compound & space group & theory & remark & ω$_{max}$(Γ) [cm⁻¹] \\
\hline
triclinic TiSb$_{3}$O$_{8}$ & No. 1 & ML-r²SCAN+U & without LO-TO splitting & 821 \\
orthorhombic Ba$_{2}$Lu$_{2}$Ti$_{2}$Cu$_{3}$BO$_{14}$ & No. 26 & ML-r²SCAN+U & without LO-TO splitting & 1124 \\
monoclinic ordered Sr$_{0.5}$Ca$_{0.5}$O$_{2}$ & No. 5 & ML-r²SCAN & without LO-TO splitting & 887 \\
cubic AmBi$_{2}$O$_{4}$I & No. 217 & ML-r²SCAN & without LO-TO splitting & 534 \\
monoclinic Fe$_{3}$Ni$_{3}$Te$_{2}$S$_{2}$ & No. 12 & ML-r²SCAN & without LO-TO splitting & 370 \\
tetragonal InNi$_{7}$Te$_{3}$ & No. 139 & ML-r²SCAN & without LO-TO splitting & 267 \\
trigonal MgZnCuO$_{3}$ & No. 156 & ML-HSE & without LO-TO splitting & 634 \\
CuC2S2H6F6 & P-1 & ML-r²SCAN+rVV10 & without LO-TO splitting & 3337 \\